{"formula": "CuCrP2O6", "sg": "P21/c", "xc": "ML-r2SCAN+rVV10", "heat of formation [eV atom⁻¹]": -2.05}
{"formula": "Ba2Zr7O16", "sg": "R-3", "case": "migration of the oxygen vacancy, ion charge: -2, path: the easiest", "xc": "ML-r2SCAN on a learned potential's paths", "activation barrier for hopping [eV]": 0.91}